These notes report only estimates from a machine-learned model of what the named methods would give, not calculations or measurements. Some random noise has been added.

Evaluating the work of separation (relaxed separated slabs minus the joined interface, per unit area, with the impurity on its preferred side) for the Rh(001)/La2SiO5(-101) (X1 oxyorthosilicate structure) interface with 0.65 ML of S (remark: not checked against measurements) with estimated r2SCAN gives about 0.2 J/m2.
What does estimated r2SCAN+rVV10 give for the work of separation (relaxed, with the impurity staying on whichever surface gives the lower energy) of Nb(110) deposited over 11.7 atoms of Cl per square nanometre on ZrO2(100) (polar orthorhombic hafnia structure) (remark: this method failed a lab check: a work of adhesion's change between two substrates)? 0.6 J/m2.
Note that the estimated r2SCAN+rVV10 relaxed separation work (lower of the values for leaving the impurity on the film or on the substrate) for an overlayer of Au(001) on CrB-type TaB(101) with 3.8 atoms of F per square nanometre at the buried interface (remark: this method has passed no lab check, and failed one on pairs that react) is 2.0 J/m².
The predicted work of adhesion (energy per area to part the interface into relaxed surfaces, leaving the impurity where the energy is lower) for an interface holding 3.5e14 B atoms per square centimetre between NiAl(110) and CoSi(001) (FeSi structure) (remark: not checked against measurements), using estimated r2SCAN, is 2.7 J/m2.
For CuPd(110) deposited over S at a dose of 4.2e14 cm^-2 on Mo2N(001) (anti-anatase structure) (remark: this method has passed no lab check, and failed one on pairs that react), the estimated r2SCAN+rVV10 relaxed adhesion energy (work per area to split the interface, minimized over which surface keeps the impurity) is 1.90 J/m2.
Checked the estimated r2SCAN+rVV10 work of adhesion (energy per area to part the interface into relaxed surfaces, leaving the impurity where the energy is lower) for a layer of Cd(0001) on a substrate of HfO2(110) (polar orthorhombic hafnia structure) with 0.95 ML of Cl sandwiched between them (remark: this method failed a lab check: a work of adhesion's change between two substrates) and got 0.97 J/m2.
The work of separation (relaxed, with the impurity staying on whichever surface gives the lower energy) that estimated r2SCAN+rVV10 assigns to Nb(110) on scheelite-type LiYF4(101) with Mg at 9.9 atoms per nm² between them (remark: this method failed a lab check: a work of adhesion's change between two substrates) is 0.99 J/m².
The interfacial work of separation obtained with estimated r2SCAN+rVV10 for Ag(111) bonded to spinel-type MgAl2O4(001) with Si impurities at 7.7e14 cm⁻² in between (remark: this method failed a lab check: a work of adhesion's change between two substrates) is 0.41 J/m2.
Going by estimated r2SCAN, the separation energy per unit area (after relaxation, impurity kept on the side that minimizes the energy) for a layer of Ag(001) on a substrate of Ti-ended Ti2SC(0001) (211 MAX structure) with Mg at 9.4 atoms per nm² sandwiched between them (remark: not checked against measurements) should be 1.70 J/m².
Method: estimated r2SCAN+rVV10; property: work of separation after relaxation; structure: KTaO3(110) (cubic perovskite structure) coated with Rh(111), with an amount of N equivalent to 0.64 ML at the boundary (remark: this method failed a lab check: a work of adhesion's change between two substrates); value: 0.31 J/m2.
Checked the estimated r2SCAN relaxed separation energy per unit area for the Pd(111)-on-Zr-ended ZrB2(0001) (aluminium diboride structure) interface carrying Cl at 3/4 monolayer coverage (remark: not checked against measurements) and got 0.4 J/m².
Estimated relaxed adhesion energy (work per area to split the interface, minimized over which surface keeps the impurity) for the Co(0001)/La2SiO5(100) (X1 oxyorthosilicate structure) stack with 4.8 atoms of C per square nanometre between the layers (remark: this method failed a lab check: a work of adhesion's change between two substrates) (estimated r2SCAN+rVV10): about 1.09 J/m2.
For the work of separation after relaxation for the Co(0001)/Al-ended LiAlO2(101) (γ-LiAlO2 structure) interface with 1.3e15 atoms/cm² of Zr (remark: not checked against measurements), the estimated r2SCAN value is 2.2 J/m².
Property: relaxed work of separation (cost per unit area of detaching the film, with the impurity on the more favourable face); system: TiN(001) on tungsten carbide-type TaN(10-10) with an amount of O equivalent to 0.40 ML trapped beneath the film (remark: not checked against measurements); estimated r2SCAN value: 0.1 J/m2.
The predicted relaxed separation work for Sn(100) deposited over an amount of C equivalent to 0.50 ML on Pd2Si(11-21) (Fe2P structure) (remark: this method has passed no lab check, and failed one on pairs that react), using estimated r2SCAN+rVV10, is 1.9 J/m².
For RuAl(110) deposited over H at a coverage of 0.44 ML on CrB-type TaB(111) (remark: not checked against measurements), we find the estimated r2SCAN work of separation after relaxation to be 2.9 J/m2.
Modelling the Re(0001)/rutile-type TiO2(101) stack with 3.0e14 C atoms per square centimetre between the layers (remark: not checked against measurements) with estimated r2SCAN, one finds that the relaxed work of separation (impurity left on the energetically preferred surface) is 1.51 J/m2.
For ZrO2(001) (tetragonal zirconia structure) covered first with 5.6 atoms of B per square nanometre and then with Sn(100) (remark: this method failed a lab check: a work of adhesion's change between two substrates), we find the estimated r2SCAN+rVV10 relaxed film-substrate work of separation to be 0.70 J/m2.
